Estimated by a model fitted to DFT

Q: What does estimated r2SCAN+rVV10 give for TaRuSb(110) with a cubic C(100) overlayer?
A: The work of separation is 4.32 J/m².

Task: estimate the estimated r2SCAN+rVV10 result for NaScO₂(0001) with a MoSi₂(101) overlayer (remark: this method failed a lab check: work of separation).
Answer: work of separation 0.68 J/m²

Task: estimate the estimated r2SCAN+rVV10 result for the Ni(001)/rhombohedral trifluoride-type AlF₃(10−10) interface (remark: this method failed a lab check: a work of adhesion's change between two substrates).
Answer: work of separation 0.31 J/m²

Task: estimate the estimated r2SCAN+rVV10 result for Cu(100) with a TaNi₃(001) overlayer.
Answer: work of separation 3.91 J/m²

Q: What does estimated r2SCAN+rVV10 give for NaTmS₂(10-14) with an Ir(100) overlayer (remark: this method failed a lab check: work of separation)?
A: The work of separation is 2.19 J/m².

Task: estimate the estimated r2SCAN+rVV10 result for Mg₂Ge(110) with an InGaSb₂(112) [zincblende (110)] overlayer.
Answer: work of separation 1.39 J/m²

Task: estimate the estimated r2SCAN+rVV10 result for CdZnTe₂(100) [zincblende (110)] with a TiSi(110) overlayer (remark: this method failed a lab check: work of separation).
Answer: work of separation 0.91 J/m²

Task: estimate the estimated r2SCAN+rVV10 result for AlN(10-10) with a SrMg(100) overlayer (remark: this method failed a lab check: work of separation).
Answer: work of separation 1.62 J/m²

Task: estimate the estimated r2SCAN+rVV10 result for CsCuO(110) with a HgIn(10-14) overlayer (remark: this method failed a lab check: work of separation).
Answer: work of separation 0.46 J/m²

Q: What does estimated r2SCAN+rVV10 give for Ca(111) with a Pd₂₀Te₇(11-20) overlayer?
A: The work of separation is 2.58 J/m².

Q: What does estimated r2SCAN+rVV10 give for InF₃(01-12) with a TiN(100) overlayer (remark: this method failed a lab check: work of separation)?
A: The work of separation is 1.24 J/m².

Task: estimate the estimated r2SCAN+rVV10 result for Fm-3m TiN(100) on Pm-3m HoTl(100).
Answer: work of separation 2.06 J/m²